OK so Mn$_{0.32}$TePb$_{0.68}$ has an ML-estimated band-gap energy of 0.9 eV.